Ba$_2$Ra$_2$Nd$_3$Y$_3$O$_{17}$ (P2$_1$/c, #14) by ML-r2SCAN => total intensity of the IR-active modes 18771 km/mol
Sr3Ga4Pd2 (C2/m) by ML-r2SCAN => ħω_p (intraband, unscreened) 3.68 eV